Machine-learning estimates, not calculations

Compound	Space group	System	Functional	Result
zinc-blende GaP	-	Na_Ga-P_i complex	ML-HSE06	complex binding energy for total charge 0 1.69 eV
In0.5Ga0.5As, with In and Ga in alternate (001) planes (the real alloy is mostly random)	-	vacant In site beside Cd on the Ga site	estimated HSE06	binding energy (positive if they attract) (Cd_Ga(-1) + v_In(-1) → Cd_Ga–v_In(-2)) 0.06 eV
bixbyite In2O3	-	complex of C replacing an O atom and a Se_O substitution	surrogate HSE06	neutral complex dissociation energy 0.86 eV
α-quartz SiO2	P3221	nearest-neighbour pair of a single Be atom replacing Si and B on the Si sublattice	estimated HSE06	binding energy, neutral complex from neutral partners 1.76 eV
monoclinic HfO2	-	P on Hf's site next to interstitial Cu	surrogate HSE06	binding energy (positive if they attract) (between neutral defects) 2.78 eV
crystalline InGaZnO4, with Ga and Zn ordered in rows	-	tin at a zinc site paired with a Ta_Zn substitution	ML-estimated HSE06	pair binding energy at total charge +3 -0.47 eV
HfZrO4	Pc	Ba on Zr's site next to Zr on O's site, an ordered alloy	ML-predicted HSE06	binding energy, neutral complex from neutral partners 6.14 eV
h-BN	P63/mmc	Y substituting for B beside Cd at a B site	ML-predicted HSE06	energy lowering upon pairing, Cd_B(-1) + Y_B(0) → Cd_B–Y_B(-1) 0.42 eV
4H-SiC	-	F_Si-Li_i pair	ML-estimated HSE06	fixed-charge binding energy (q = 0) 2.45 eV
zinc-blende AlAs	-	Mg on Al's site next to S on As's site	ML-predicted HSE06	binding energy (positive if they attract) (between neutral defects) 2.96 eV
zinc-blende ZnSe	-	nearest-neighbor pair of a Li interstitial and a La atom occupying a Zn site	surrogate HSE06	binding energy with the Fermi level at the valence band's top -0.25 eV
bixbyite Y2O3	-	nearest-neighbour configuration of one Nb atom in place of a host Y atom and a single N atom replacing O	estimated HSE06	defect-pair binding energy for N_O(+3) + Nb_Y(+2) → N_O–Nb_Y(+5) -0.99 eV
diamond cubic Si	Fd-3m	interstitial O next to interstitial vanadium (V, which isn't a vacancy)	ML-predicted hybrid DFT (HSE06)	binding energy (positive if they attract) (Fermi level at the valence band's top) 0.58 eV
zinc-blende GaAs	F-43m	Na_Ga-F_i complex	ML-estimated HSE06	complex binding energy for total charge +1 0.97 eV
wurtzite GaN	P63mc	Ga_i interstitial beside a Ge atom occupying a Ga site	surrogate HSE06	energy released by the reaction Ge_Ga(+1) + Ga_i(+1) → Ge_Ga–Ga_i(+2) -0.23 eV
diamond	-	tin substituting for carbon beside a bismuth atom occupying a carbon site	estimated HSE06	binding energy associated with Bi_C(+1) + Sn_C(0) → Bi_C–Sn_C(+1) -1.93 eV
diamond-cubic Ge	Fd-3m	interstitial Ge with Be substituting for Ge as its nearest neighbour	estimated HSE06	binding energy (Fermi level at mid-gap) 1.88 eV
bixbyite Sc2O3	-	C_O substitutional defect and Zn on the Sc sublattice on neighbouring sites	ML-HSE06	pair binding energy at total charge -1 1 eV
beta-Ga2O3	-	substitutional B on the Ga site in the first coordination shell of the Zn-on-Ga substitution	ML-predicted HSE06	binding energy (positive if they attract) (B_Ga(0) + Zn_Ga(0) → B_Ga–Zn_Ga(0)) 0.44 eV
zinc-blende ZnS	F-43m	Zr-on-Zn substitution directly beside the Zn vacancy	surrogate HSE06	stabilization energy of the pair in Zr_Zn(+2) + v_Zn(0) → Zr_Zn–v_Zn(+2) 0.54 eV
orthorhombic Si2N2O	-	substitutional La on the Si site in the first coordination shell of the C-on-N substitution	surrogate HSE06	charge-neutral pair binding energy 0.69 eV
sapphire (Al2O3)	-	single Cu atom replacing Al directly beside a single N atom replacing O	surrogate HSE06	binding energy for Cu_Al(0) + N_O(+2) → Cu_Al–N_O(+2) 2.65 eV
hexagonal La2O3	P-3m1	single Be interstitial immediately neighbouring Zn on the La sublattice	surrogate HSE06	binding energy for E_F pinned at the conduction band's bottom 0.78 eV
β-Si3N4	-	Sn_Si substitutional defect next to P occupying one Si site	estimated HSE06	neutral-state association energy 0.45 eV
rock-salt MgO	-	substitutional Sc on the Mg site and substitutional Zn on the Mg site on neighbouring sites	surrogate HSE06	binding energy at E_F = the valence band's top -0.46 eV
bulk 2H-MoS2	-	complex of Hf replacing a Mo atom and a V_Mo vacancy	estimated HSE06	pair binding energy (Hf_Mo(-2) + v_Mo(-1) → Hf_Mo–v_Mo(-3)) 0.18 eV
quartz-type GeO2	-	Ag_Ge substitution next to interstitial chromium	surrogate HSE06	binding energy for Ag_Ge(-1) + Cr_i(+1) → Ag_Ge–Cr_i(0) 4.25 eV
Cu2O	Pn-3m	extra H atom between lattice sites paired with Si at a site normally held by Cu at nearest-neighbour distance	surrogate HSE06	Fermi-level-dependent binding energy at mid-gap 0.73 eV
cubic ZnTe	-	Ga occupying one Te site in the first coordination shell of a single N atom replacing Te	ML-estimated HSE06	energy released by the reaction Ga_Te(-1) + N_Te(-1) → Ga_Te–N_Te(-2) -0.02 eV
cubic BAs	-	substitutional Sb on the B site as a nearest neighbour of Sb occupying one B site	estimated HSE06	binding energy of the pair in charge state +4 -1.94 eV
monoclinic ZrO2	P21/c	In_Zr-S_O complex	ML-predicted HSE06	energy released by the reaction In_Zr(-1) + S_O(+4) → In_Zr–S_O(+3) 1.55 eV
zinc-blende InP	-	nearest-neighbor pair of a sodium interstitial and copper substituting for indium	surrogate HSE06	defect-pair binding energy for Cu_In(-2) + Na_i(+1) → Cu_In–Na_i(-1) 0.9 eV